## LuBi3O6 [P1]
ML-r2SCAN+U results
effective mass of electrons: 0.89 mₑ

## monoclinic CaIn2F6 [C2/c, no. 15]
ML-r²SCAN results
effective mass of electrons: 0.94 mₑ

## orthorhombic ZnPt3O6 [Cmmm, no. 65]
ML-r2SCAN+U results
effective mass of electrons: 2.30 mₑ

## monoclinic Pd2RhO6 [C2/m, no. 12]
ML-r2SCAN+rVV10 results
effective mass of electrons: 4.2 mₑ

## orthorhombic Al2Te5 [Cmc21, no. 36]
ML-r2SCAN+rVV10 results
effective mass of electrons: 0.44 mₑ

## GaCrMoO6 [P42nm]
ML-r2SCAN+U results
effective mass of electrons: 2.02 mₑ

## orthorhombic CaNd3O4Se2Br [Amm2, no. 38]
ML-r2SCAN+rVV10 results
effective mass of electrons: 0.37 mₑ

## Y2NbO4(PO4) [I-4m2]
ML-r²SCAN results
effective mass of electrons: 1.85 mₑ

## tetragonal Hf2CdGa2GeC4N12 [I-42m, no. 121]
ML-HSE06 with spin-orbit coupling where it matters, over all directions results
effective mass of electrons: 0.96 mₑ

## rhombohedral NaSr3SbO6 [R-3c, no. 167]
ML-r²SCAN results
effective mass of electrons: 0.41 mₑ

## V2AlWO6 [P21/c]
ML-r2SCAN+U results
effective mass of electrons: 7.1 mₑ

## monoclinic Li4PdPtO6 [C2, no. 5]
ML-r²SCAN results
effective mass of electrons: 2.12 mₑ

## orthorhombic AgLuZrSe4 [Imma, no. 74]
ML-r2SCAN+rVV10 results
effective mass of electrons: 0.34 mₑ

## tetragonal MnVWS6 [P42nm, no. 102]
ML-r2SCAN+U results
effective mass of electrons: 2.19 mₑ

## Ga2HfBr6 [P-31m]
ML-r2SCAN+rVV10 results
effective mass of electrons: 3.4 mₑ

## In2(P2O4)(TeO3)2·4H2O [P-1]
ML-r2SCAN+rVV10 results
effective mass of electrons: 1.98 mₑ

## trigonal Sr2Cd6As5F [P-3, no. 147]
ML-r2SCAN+rVV10 results
effective mass of electrons: 0.098 mₑ

## orthorhombic Ca3SeS2 [Immm, no. 71]
ML-r2SCAN+rVV10 results
effective mass of electrons: 0.41 mₑ

## orthorhombic Rb3TlRu2O8 [Cmcm, no. 63]
ML-r²SCAN results
effective mass of electrons: 6.7 mₑ

## hexagonal praseodymium hydroxide
ML-r²SCAN results
effective mass of electrons: 0.58 mₑ

## Rb2NaAsCl6 [I4/m]
ML-r2SCAN+rVV10 results
effective mass of electrons: 0.84 mₑ

## KInCr2O8 [R-3]
ML-r2SCAN+rVV10 results
effective mass of electrons: 4.6 mₑ

## Tm3Sc2In3Hg2S14 [C2221]
ML-r²SCAN results
effective mass of electrons: 0.53 mₑ

## SrScGaGeO6 [P21/c]
ML-r2SCAN, without spin-orbit coupling, over all directions results
effective mass of electrons: 0.46 mₑ

## rhombohedral Ba3Sm4O9 [R-3c, no. 167]
ML-r²SCAN results
effective mass of electrons: 1.08 mₑ

## hexagonal SrBe4SnO7 [P63mc, no. 186]
ML-r2SCAN+rVV10 results
effective mass of electrons: 0.51 mₑ

## tetragonal MgCoF4 [I41md, no. 109]
ML-r2SCAN+U results
effective mass of electrons: 32 mₑ

## K2AuPuCl8 [R-3]
ML-r2SCAN+rVV10 results
effective mass of electrons: 8.4 mₑ

## BiCaO2F [P4mm]
ML-r²SCAN results
effective mass of electrons: 0.44 mₑ

## YSc2AlS6 [R3]
ML-r²SCAN results
effective mass of electrons: 1.20 mₑ

## Ra2MnAlS5 [I4/mmm]
ML-r2SCAN+rVV10 results
effective mass of electrons: 1.22 mₑ

## tetragonal CaScCF [P-42c, no. 112]
ML-r²SCAN results
effective mass of electrons: 0.47 mₑ